Crystal	Method	Electron barrier [eV]
Pd(001) on a LaInO3(100) (orthorhombic perovskite type) substrate	ML-r²SCAN+rVV10 with HSE06 band edges	2.0